Surrogate-model predictions for known or invented materials (not simulated directly).

According to ML-r2SCAN, Sm3NbO7 in Pc has a hole effective mass of 4.0 m_0.

According to ML-HSE06, a vacant Se site in FrYMnSe3 in Cmcm (remark: further charges may be stable) has an ε(+1/0) − Ev of 1.61 eV.

At the ML-r2SCAN level, the (010) CdMnTe2 surface in Pmc21 shows a surface formation energy of 0.23 J m-2.

According to ML-r2SCAN, the (11-21) surface of SrNb2O6 in P-31m (from the bulk band edges) has an IP of 7.59 eV.